Learned estimates of DFT results for materials that may not exist (not first-principles results).

We ran ML-HSE on Na<sub>6</sub>YScSe<sub>6</sub> (R-3m) and found that its birefringence Δn is 0.17. When Sr<sub>3</sub>MgTiWO<sub>9</sub> (P6<sub>3</sub>mc) is calculated with ML-HSE, the birefringence Δn is 0.02. When Mg2ZnHgSe2S2 (P-1) is calculated with ML-r²SCAN, the birefringence Δn is 0.08. When Ba2HoTaO6 (R-3) is calculated with ML-r2SCAN and HSE06, the birefringence Δn is 0.01. We ran ML-HSE on SrGa<sub>2</sub>Si<sub>2</sub> (P6<sub>3</sub>/mmc) and found that its birefringence Δn is 0.33. We ran ML-r²SCAN on Na<sub>5</sub>Lu<sub>4</sub>Ge<sub>4</sub>O<sub>16</sub>Br (I-4) and found that its birefringence Δn is 0.01. We ran ML-HSE on CoTeO<sub>3</sub> (R-3) and found that its birefringence Δn is 0.14. We ran ML-r²SCAN on DyP7RuAu2 (P2) and found that its birefringence Δn is 0.27. We ran ML-r²SCAN on Ba<sub>2</sub>YBiO<sub>6</sub> (R-3) and found that its birefringence Δn is 0.01. We ran ML-r²SCAN on Ba<sub>3</sub>Al<sub>2</sub>P<sub>4</sub> (I-42d) and found that its birefringence Δn is 0.09. We ran ML-r2SCAN, of the electrons alone, at long wavelengths on Mg3Ge2O7 (Pnma) and found that its birefringence Δn is 0.02. When KNaEuNbO<sub>5</sub> (P4/nmm) is calculated with ML-r2SCAN and HSE06, the birefringence Δn is 0.04. When Ce5Sr2O12 (C2/m) is calculated with ML-HSE, the birefringence Δn is 0.06. We ran ML-r2SCAN, of the electrons alone, at long wavelengths on AcBr<sub>2</sub>F (Immm) and found that its birefringence Δn is 0.13. When SrNbO4 (I41/a) is calculated with ML-HSE, the birefringence Δn is 0.06. We ran ML-HSE on Na<sub>3</sub>Y<sub>4</sub>AgSe<sub>6</sub>S<sub>2</sub> (P2/m) and found that its birefringence Δn is 0.17.